Surrogate-model predictions

Within ML-estimated r²SCAN+rVV10, Pmmn CuTe(001) on Pm-3m TbMg(100) is found to have a work of separation of 2.2 J/m².
Within ML-estimated r²SCAN+rVV10, NbIr3 (100) on top of NbRu (101) is found to have a work of separation of 5.45 J/m².
Within ML-estimated r²SCAN+rVV10, RbO (001) on top of PrAlO3 (11-20) is found to have a work of separation of 0.24 J/m².
Within ML-estimated r²SCAN+rVV10, MnAs (10-10) on top of ZnSiAs2 (100) (remark: this method failed a lab check: work of separation) is found to have a work of separation of 1.13 J/m².
Within ML-estimated r²SCAN+rVV10, Al (111) on top of Ti2O (10-10) is found to have a work of separation of 3.92 J/m².
Within ML-estimated r²SCAN+rVV10, FeAs2 (010) on top of Ag2ZnSnS4 (001) is found to have a work of separation of 0.55 J/m².
Ru2B3 (10-10) on top of CdSnP2 (101) was studied in ML-estimated r²SCAN+rVV10 (remark: this method failed a lab check: work of separation), where its work of separation equals 2.05 J/m².
Within ML-estimated r²SCAN+rVV10, P63/mmc Mg(10-11) on Pnnm CrB4(001) is found to have a work of separation of 2.39 J/m².
SrTl (111) on top of B13C2 (0001) was studied in ML-estimated r²SCAN+rVV10, where its work of separation equals 2.57 J/m².
Within ML-estimated r²SCAN+rVV10, Fd-3m MgSc2S4(110) on Fd-3m La2Zr2O7(110) is found to have a work of separation of 0.88 J/m².
CaAg (001) on top of tetragonal MoO2 (100) was studied in ML-estimated r²SCAN+rVV10, where its work of separation equals 1.84 J/m².
Im-3m Ir3Ge7(100) on Fm-3m SrS(100) was studied in ML-estimated r²SCAN+rVV10 (remark: this method failed a lab check: work of separation), where its work of separation equals 0.9 J/m².
Within ML-estimated r²SCAN+rVV10, InBi (001) on top of Ca2Sn (100) (remark: this method failed a lab check: work of separation) is found to have a work of separation of 1.07 J/m².
Cmc21 K2Se3(100) on I-42d CdSnAs2(110) was studied in ML-estimated r²SCAN+rVV10, where its work of separation equals 0.65 J/m².
Within ML-estimated r²SCAN+rVV10, Ce(001) on IrO2(101) (rutile structure) (remark: this method has passed no lab check, and failed one on pairs that react) is found to have a work of separation of 5.68 J/m².
RuO2 (100) on top of CoGa (110) was studied in ML-estimated r²SCAN+rVV10, where its work of separation equals 2.1 J/m².